Surrogate-model predictions

Hf0.5Zr0.5O2 in hafnia's polar orthorhombic form, with Hf and Zr in alternate (001) planes, Sr on Hf's site next to Ti on Hf's site by estimated HSE06 -> binding energy (positive if they attract) (Sr_Hf(0) + Ti_Hf(0) → Sr_Hf–Ti_Hf(0)) 0.69 eV